Estimated by a model fitted to DFT

According to ML-estimated r2SCAN+rVV10, Ti(0001) (P63/mmc) with a TiB(001) (Pnma) overlayer has an ideal work of separation of 5.49 J/m².

At the ML-estimated r2SCAN+rVV10 level, ZnSe(110) (F-43m) with a Ti2InN(0001) (P63/mmc) overlayer (remark: this method failed a lab check: work of separation) shows an ideal work of separation of 2.67 J/m².

At the ML-estimated r2SCAN+rVV10 level, Im-3m V(110) on Fm-3m LiCl(100) (remark: this method failed a lab check: work of separation) shows an ideal work of separation of 0.54 J/m².

At the ML-estimated r2SCAN+rVV10 level, BaPdS2(010) (Cmcm) with a Rh(111) (Fm-3m) overlayer (remark: this method failed a lab check: work of separation) shows an ideal work of separation of 1.69 J/m².

At the ML-estimated r2SCAN+rVV10 level, ZrPtGe(001) (Pnma) with a Mg(10-10) (P63/mmc) overlayer shows an ideal work of separation of 2.76 J/m².

At the ML-estimated r2SCAN+rVV10 level, AlN(0001)B (P63mc) with a SiO2(10-10) (P3221) overlayer shows an ideal work of separation of 3.44 J/m².

According to ML-estimated r2SCAN+rVV10, I4/mcm TiSb2(110) on P6/mmm YCu5(10-10) has an ideal work of separation of 2.19 J/m².

At the ML-estimated r2SCAN+rVV10 level, CoSi2(111) (Fm-3m) with a PdSi(101) (Pnma) overlayer shows an ideal work of separation of 2.28 J/m².

At the ML-estimated r2SCAN+rVV10 level, SrAu2O4(110) (I41/a) with a TaB(001) (Cmcm) overlayer (remark: this method failed a lab check: work of separation) shows an ideal work of separation of 5.09 J/m².

At the ML-estimated r2SCAN+rVV10 level, B(01-12) (R-3m) with a FeAl6(111) (Cmcm) overlayer (remark: this method failed a lab check: work of separation) shows an ideal work of separation of 3.35 J/m².

According to ML-estimated r2SCAN+rVV10, ZnIn2Se4(100) (I-4) with a Ba3In2O6(001) (I4/mmm) overlayer has an ideal work of separation of 0.3 J/m².

At the ML-estimated r2SCAN+rVV10 level, Cu(100) (Fm-3m) with a Hf2Ge(211) (I4/mcm) overlayer shows an ideal work of separation of 3.38 J/m².

According to ML-estimated r2SCAN+rVV10, InPO4(112) (Cmcm) with a C(0001) (P63/mmc) overlayer (remark: this method failed a lab check: work of separation) has an ideal work of separation of 0.28 J/m².

At the ML-estimated r2SCAN+rVV10 level, P42/mnm Ti2N(210) on P4/mmm TiAlN2(001) [rock salt (100)] shows an ideal work of separation of 3.35 J/m².

According to ML-estimated r2SCAN+rVV10, BaTiO3(100) (P4mm) with an Y2C3(100) (I-43d) overlayer (remark: this method failed a lab check: work of separation) has an ideal work of separation of 2.44 J/m².

According to ML-estimated r2SCAN+rVV10, Co(10-11) (P63/mmc) with a LaB6(111) (Pm-3m) overlayer has an ideal work of separation of 2.93 J/m².

At the ML-estimated r2SCAN+rVV10 level, K2PtCl6(100) (Fm-3m) with a Pa(110) (I4/mmm) overlayer (remark: this method failed a lab check: work of separation) shows an ideal work of separation of 1.66 J/m².

According to ML-estimated r2SCAN+rVV10, SiO2(101) (P41212) with a Pd5B2(100) (C2/c) overlayer (remark: this method failed a lab check: work of separation) has an ideal work of separation of 2.34 J/m².

According to ML-estimated r2SCAN+rVV10, Pm-3m LuPd(111) on Fm-3m Ir(111) has an ideal work of separation of 4.07 J/m².

According to ML-estimated r2SCAN+rVV10, PrOCl(001) (P4/nmm) with a TbAs(100) (Fm-3m) overlayer (remark: this method failed a lab check: work of separation) has an ideal work of separation of 0.74 J/m².

According to ML-estimated r2SCAN+rVV10, Pt(111) (Fm-3m) with a Th(100) (Fm-3m) overlayer has an ideal work of separation of 5.08 J/m².

According to ML-estimated r2SCAN+rVV10, P213 RhSi(100) on P63/m Nb3S4(10-10) has an ideal work of separation of 1.78 J/m².

According to ML-estimated r2SCAN+rVV10, Al(100) (Fm-3m) with a TiB(101) (Pnma) overlayer has an ideal work of separation of 3.5 J/m².

According to ML-estimated r2SCAN+rVV10, Ba2Nb5O9(001) (P4/mmm) with a Fe(111) (Im-3m) overlayer has an ideal work of separation of 2.04 J/m².